According to ML-r²SCAN, CoNi3 (space group P-6m2) has an absorption of a small sphere in water (400 to 700 nm) of 12.4 μm²/μm³. According to ML-r²SCAN, Al1 Ge1 Mg1 Pt2 (space group P-1, no. 2) has an absorption of a small sphere in water (400 to 700 nm) of 16.4 μm²/μm³. At the ML-r²SCAN level, ScInGa2 (space group P4/mmm) shows an absorption of a small sphere in water (400 to 700 nm) of 11.2 μm²/μm³. According to ML-r²SCAN, Ir4 Mg1 Y1 (space group F-43m, no. 216) has an absorption of a small sphere in water (400 to 700 nm) of 10.9 μm²/μm³.